Predictions of a model fitted to DFT for known or invented materials

formula & symmetry & case & functional & result \\
\hline
TlHfPbCl6 (thallium hafnium lead chloride) & #15 & - & ML-r2SCAN+U+rVV10 & hole mass 3.9 m_e \\
SrSe (strontium selenide) & #221 & (111)-oriented surface, from the bulk band edges & ML-HSE06 & ionization potential 4.22 eV \\